All values below are estimates from a machine-learned model of what the named method would give, not calculations or measurements. Some random noise has been added.

Entry for the interface between W (110) and aluminium diboride-structured ScB2 (10-11) containing 11.9 carbon atoms per square nanometre (remark: this method has passed no lab check, and failed one on pairs that react): ML-predicted r2SCAN+rVV10 work of separation after relaxation = 4.5 J m-2.
Note that the ML-predicted HSE06 hybrid DFT binding energy (neutral defects, energy cost of separating the pair) for the Au_i–Cr_Sr center in antiferrodistortive TiSrO3 is 4.9 eV.
Property: relaxed adhesion energy (work per area to split the interface, minimized over which surface keeps the impurity); system: RuAl (110) on orthorhombic perovskite-structured LaScO3 (001) with 11.8 silicon atoms per square nanometre between them (remark: this method failed a lab check: a work of adhesion's change between two substrates); ML-predicted r2SCAN+rVV10 value: about 2.2 J m-2.
Here the pairing energy for neutral pair from neutral constituents (energy released on pairing) for the Mo-Ag pair (Mo(i)–Ag(Si)) in zirconium silicate (#141) is given by ML-predicted HSE06 hybrid DFT as 7.49 eV.
For Ta on Ga's site next to interstitial F in β-Ga2O3 (C2/m), the ML-predicted HSE06 hybrid DFT association energy for neutral defects (positive = bound) is about 4.44 eV.
The ML-predicted HSE06 hybrid DFT binding energy (positive if they attract) (between neutral defects) for a pair made of an interstitial Cl atom and an interstitial Mn atom in cubic boron monoarsenide is 1.9 eV.
